{"compound": "CaPd2Ga9", "space_group": "I41/amd", "method": "ML-DFT (r2SCAN)", "lightness (L*)": 87.2}
{"compound": "Fe₄Y₃B₄C", "space_group": "#6", "method": "ML-DFT (r2SCAN)", "lightness (L*)": 74.9}